compound	symmetry	system	method	remark	result
Pu2TeCl2	R-3m	(02-21) surface	ML-r²SCAN+rVV10	-	WF 3.55 eV
hexagonal AgAs₄S₃Cl	P6₃mc	-	ML-r²SCAN+rVV10	-	effective mass of a hole (m*h) 1.48 mₑ
hexagonal Nb₄InSnC₂	P6̄m2	-	ML-r2SCAN	-	modulus of rigidity 90 GPa
Cd0.0625Mg0.9375Se/Zn0.8125Mg0.1875Te on GaAs(001)	-	-	ML-HSE06 + spin-orbit coupling	this method failed a lab check	VBO (first layer − the second layer) -1.83 eV
monoclinic Co₇Bi₄	C2/m	-	ML-PBEsol	-	resistivity ρ at 300 K 61 μΩ cm
interface between Cd₃Mn and Al₂O₃	-	-	ML-r2SCAN	a learned potential made the glass	W_sep (unrelaxed) 0.52 J/m²
orthorhombic ordered InI₀.₅Br₀.₅	Amm2	-	ML-r²SCAN+rVV10	-	average electron effective mass 0.29 mₑ
amorphous Mg44Si37Sr19 oxide	-	-	an ML model of a learned potential	-	specific mass 3.15 g/cm³
Cs2H6TeO6Cl2	P21/c	interstitial O	ML-HSE06	further charges may be stable	(0/-) acceptor level above the valence band 2.83 eV
4H-SiC(0001) covered by Dy	-	-	ML-r2SCAN	-	γ_int 0.68 J/m²
tetragonal Ni₂RhPt	I4̄m2	-	ML-r2SCAN	-	modulus of rigidity 101 GPa
Zn3O4	P-43m	-	ML-r²SCAN+rVV10	-	predicted band gap Eg 0.44 eV